| formula | symmetry | system | theory | remark | result |
|---|---|---|---|---|---|
| Si0.5Ge0.5/Si0.78125Ge0.21875 on Si0.71875Ge0.28125(001) | - | - | ML-HSE06+SOC | this method failed a lab check | electron barrier from the first layer into the second layer -0.18 eV |
| Al (111)/Zr-terminated CaZrO3 (010) (orthorhombic perovskite type) | - | - | ML-r²SCAN+rVV10 | this method failed a lab check | interfacial work of separation 1.21 J/m2 |
| Ca1 Ga4 La2 Sc1 | P2/m, no. 10 | - | ML-r²SCAN+rVV10 | - | intraband plasma frequency 3.57 eV |
| amorphous Ge47Sb18As6S29 | - | - | ML-r²SCAN with HSE06's shift | a learned potential made the glass; this method failed a lab check | predicted Tauc gap 0.43 eV |
| Si3Ge (110) [diamond structure (100)] covered by Ca3WO6 (001) | - | - | ML-r²SCAN+rVV10 | this method failed a lab check | interfacial work of separation 1.70 J/m2 |
| amorphous B72N28 oxide | - | - | ML-r2SCAN | a learned potential made the glass | total dielectric constant (electronic + ionic) 4.67 |
| Cu2 Ge1 Hg1 S3 Se1 | Cm, no. 8 | La substitutional on Hg | ML-HSE06 | further charges may be stable | (+/0) defect level above the top of the valence band 0.92 eV |
| Co (0001)/CaF2 (110) (fluorite type) | - | - | ML-r²SCAN+rVV10 with HSE06 band edges | - | Schottky barrier Φ_n 4.28 eV |
| LaAl0.5Sc0.5O3/KNbO3 on KTaO3(001) | - | - | an ML model of a dielectric-dependent hybrid+SOC | this method failed a lab check | hole barrier from the first layer into the second layer -0.14 eV |
| Hf1 Mg2 O19 Sb8 Sr1 | Cmcm, no. 63 | neutral O vacancy, O-rich | ML-r2SCAN | - | defect formation enthalpy ΔH_f 2.97 eV |
| monolayer PtTe2/PtTe interface | - | - | ML-r²SCAN+rVV10 with HSE06 band edges | this method failed a lab check | Schottky barrier Φ_n 0.79 eV |
| amorphous SiO2/HfO2 gate stack with TmO_x dipole layer | - | - | ML-r2SCAN | a learned potential made the glass; this method failed a lab check; the HfO2 is largely crystalline | ΔV_th -0.244 V |